Estimates, from a fitted model

For each compound: ML-estimated total thermal conductivity [W/mK]; ML-estimated melting point T_m [K]; ML-estimated shear modulus μ [GPa]; ML-estimated bulk modulus [GPa]; ML-estimated Debye temperature θ_D [K]
SrIn<sub>2</sub>GeSe<sub>6</sub> | 0.59 1134 16.9 34.9 200
ZnSnP<sub>1.57</sub>As<sub>0.43</sub> | 3.8 1142 38.1 69 330
MnSbS | 2.7 1155 31.4 44.7 270
YbSr<sub>2</sub>Sb<sub>2</sub> | 1.4 1687 23.8 40.3 200
LiBTe<sub>2</sub> | 5.9 970 18.2 39.3 220
La<sub>4</sub>Si<sub>3</sub>O<sub>12</sub> | 3.1 2073 56 119 450
LiLu(WO<sub>4</sub>)<sub>2</sub> | 3.1 1536 44.0 121 330
Sr<sub>0.999</sub>La<sub>0.001</sub>F<sub>2.001</sub> | 7.6 1759 35.0 70 380
KYTi2O6 | 2.9 1942 97 162 590
AlAs<sub>0.99</sub>Sb<sub>0.01</sub> | 49 1917 42.5 74 390
TlCu<sub>2</sub>SbS<sub>4</sub> | 1.6 857 22.4 59 240
YbAs<sub>12</sub>Os<sub>4</sub> | 3.7 1645 74 144 330
CsBaF<sub>3</sub> | 1.5 1282 16.1 36.6 220
Y<sub>2</sub>TiO<sub>5</sub> | 4.9 2357 68 136 520
FeMgBi | 6.2 1004 29.1 57 220
I<sub>0.92</sub>Br<sub>0.08</sub>F<sub>5</sub> | 0.77 315 7.4 12.9 180
V<sub>2</sub>Ru | 50 2122 110 233 490
Al<sub>2</sub>Se<sub>2</sub>S | 2.4 1429 20.2 35.9 280
Yb<sub>2</sub>ZrFe<sub>2</sub>S<sub>7</sub> | 1.4 1543 33.1 64 290
CdCl | 1.3 684 9.8 23.1 160
Rb<sub>3</sub>TaSe<sub>4</sub> | 0.76 1085 6.3 15.3 130
LiPb<sub>2</sub>Cl<sub>5</sub> | 0.52 723 10.4 24.5 160
Ba<sub>3</sub>Li<sub>6</sub>RbAlGe<sub>4</sub> | 1.1 1114 19.1 29.7 250
GdAs<sub>5</sub> | 2.0 1148 31.8 56 250